Approximate values from a learned model for materials that may not exist (not simulated directly):

When RbPaNpO6 (Imma) is calculated with ML-r²SCAN and HSE06, the electronic dielectric constant is 3.7. When Zn3Ga2Se6 (R3) is calculated with ML-r²SCAN and r²SCAN+rVV10, the electronic dielectric constant is 6.6. We ran ML-r²SCAN and r²SCAN+rVV10 on CaDy2Se4 (P2/m) and found that its electronic dielectric constant is 6.0. When Mg12Be17O29 (F-43m) is calculated with ML-r²SCAN, the high-frequency dielectric constant ε_∞ (r2SCAN) is 2.8.